Properties predicted by machine learning for possibly hypothetical materials (not simulated directly):

When Sc6Co5Ru intermetallic (Immm, No. 71) is calculated with ML-r²SCAN, the plasma energy is 3.73 eV.

When Sn3Cd2ZnZr3TeSe2 (F-43m, No. 216) is calculated with ML-r²SCAN, the plasma energy is 2.11 eV.

We ran ML-r²SCAN on YZr3Pd8 intermetallic (I4_1/amd, No. 141) and found that its plasma energy is 3.55 eV.

We ran ML-r²SCAN on LaCuAl2 intermetallic (P2/m, No. 10) and found that its plasma energy is 3.70 eV.

When CaYWGa intermetallic (F-43m, No. 216) is calculated with ML-r²SCAN, the plasma energy is 3.35 eV.

When Ta2SnAl intermetallic (P4/mmm, No. 123) is calculated with ML-r²SCAN, the plasma energy is 5.42 eV.

We ran ML-r²SCAN on the bismuth telluride Bi7Te (C2/m, No. 12) and found that its unscreened plasma frequency ωp from the r²SCAN functional is 4.25 eV.

When Y7Al3Ir3Rh intermetallic (Pm, No. 6) is calculated with ML-r²SCAN, the plasma energy is 2.53 eV.

When Zr8Ti6In2Os intermetallic (C2/m, No. 12) is calculated with ML-r²SCAN, the plasma energy is 1.82 eV.

We ran ML-r²SCAN on the strontium copper nitride Sr3CuN2 (C2/c, No. 15) and found that its plasma energy is 1.42 eV.

We ran ML-r²SCAN on YGa12 intermetallic (Im-3, No. 204) and found that its plasma energy is 6.28 eV.

When Nb14RhGa intermetallic (Cmmm, No. 65) is calculated with ML-r²SCAN, from the Fermi surface, the average plasma frequency ωp is 4.59 eV.

When the barium yttrium hafnium oxide Ba2YHfO6 (Fm-3m, No. 225) is calculated with ML-r²SCAN, the plasma energy is 1.82 eV.

We ran ML-r²SCAN on AuSnCu2InSc7Ca (Pm, No. 6) and found that its plasma energy is 1.79 eV.

When the scandium gold silicide Sc3Au4Si2 (C2/m, No. 12) is calculated with ML-r²SCAN, the plasma energy is 3.55 eV.

When the scandium silver oxide Sc3AgO (I4/mcm, No. 140) is calculated with ML-r²SCAN+U, the plasma energy is 1.57 eV.

When La3Pd3Au2 (P-62m) is calculated with ML-r²SCAN, the plasma energy is 3.28 eV.

We ran ML-r²SCAN on SiY6Se3S2 (C2/m, No. 12) and found that its plasma energy is 4.01 eV.

We ran ML-r²SCAN on the hafnium copper silicide Hf4CuSi4 (C2/m, No. 12) and found that its plasma energy is 3.44 eV.

We ran ML-r²SCAN on Ti16Si5PbC6 (Cmme, No. 67) and found that its plasma energy is 2.28 eV.

We ran ML-r²SCAN on Dy5Cd intermetallic (C2/m, No. 12) and found that its plasma energy is 2.50 eV.

When CoNi2Zn intermetallic (I4/mmm, No. 139) is calculated with ML-r²SCAN, the plasma energy is 6.13 eV.

We ran ML-r²SCAN on the magnesium copper silicide Mg2Cu16Si (R3m, No. 160) and found that its plasma energy is 5.67 eV.

When C5Fe4 (I4/mmm, No. 139) is calculated with ML-r²SCAN, the plasma energy is 2.62 eV.